Estimated by a model fitted to DFT

We ran ML-predicted r2SCAN+rVV10 on body-centered cubic niobium(110) grown on chalcopyrite-type CuPN2(100) (remark: this method failed a lab check: work of separation) and found that its work of separation is 3.65 J/m².

When chalcopyrite copper indium telluride (110) grown on half-Heusler LiAlGe(110) is calculated with ML-predicted r2SCAN+rVV10, the work of separation is 1.37 J/m².

When wolframite-type zinc tungstate (110) grown on hexagonal molybdenum diselenide (0001) is calculated with ML-predicted r2SCAN+rVV10, the work of separation is 0.43 J/m².

When rhombohedral bismuth triiodide (01-12) grown on rhombohedral Bi2Te2Se(0001) is calculated with ML-predicted r2SCAN+rVV10, the work of separation is 0.19 J/m².

When CsCl-type PrMg(110) grown on orthorhombic antimony trisulfide (101) is calculated with ML-predicted r2SCAN+rVV10 (remark: this method failed a lab check: work of separation), the work of separation is 2.31 J/m².

When face-centered cubic nickel(100) grown on monoclinic indium germanate (010) is calculated with ML-predicted r2SCAN+rVV10 (remark: this method failed a lab check: work of separation), the work of separation is 1.75 J/m².

When tetragonal bismuth oxychloride (001) grown on tetragonal AlGaAs2(100) [zincblende (110)] is calculated with ML-predicted r2SCAN+rVV10, the work of separation is 0.36 J/m².

When hexagonal magnesium telluride (10-10) grown on ε-GaSe(0001) is calculated with ML-predicted r2SCAN+rVV10, the work of separation is 0.18 J/m².

When cubic hafnium carbide (100) grown on tetragonal Ti5Se4(110) is calculated with ML-predicted r2SCAN+rVV10, the work of separation is 1.58 J/m².

When Pm-3m RuAl(100) on P213 CoSi(100) is calculated with ML-predicted r2SCAN+rVV10, the work of separation is 5.05 J/m².

We ran ML-predicted r2SCAN+rVV10 on Al3Sc(111) on thortveitite-structured yttrium disilicate (110) (remark: this method failed a lab check: a work of adhesion's change between two substrates) and found that its work of separation is 1.12 J/m².

We ran ML-predicted r2SCAN+rVV10 on osmium(0001) on fluorite-structured lead fluoride (111) (remark: this method failed a lab check: a work of adhesion's change between two substrates) and found that its work of separation is 1.04 J/m².

When cubic Laves phase YNi2(111) grown on antifluorite sodium telluride (111) is calculated with ML-predicted r2SCAN+rVV10 (remark: this method failed a lab check: work of separation), the work of separation is 1.25 J/m².

When tetragonal copper indium diselenide (101) grown on orthorhombic Ba2ZnSb2(011) is calculated with ML-predicted r2SCAN+rVV10, the work of separation is 0.81 J/m².

When cubic Laves phase LuIr2(110) grown on M-LiTa3O8(110) is calculated with ML-predicted r2SCAN+rVV10 (remark: this method failed a lab check: work of separation), the work of separation is 2.22 J/m².

We ran ML-predicted r2SCAN+rVV10 on cubic lanthanum tristannide (100) grown on face-centered cubic gold(111) and found that its work of separation is 2.07 J/m².